Estimates for ideal, clean interfaces

Formula & Functional & W$_{sep}$ [J m-2] \\
\hline
InSe(0001) [P6$_{3}$/mmc] on trigonal Pr$_{2}$O$_{3}$(01-11) & surrogate r2SCAN+rVV10 & 0.5 \\
monoclinic NbAs$_{2}$(001) on D022 NbGa$_{3}$(101) & surrogate r2SCAN+rVV10 & 2.6 \\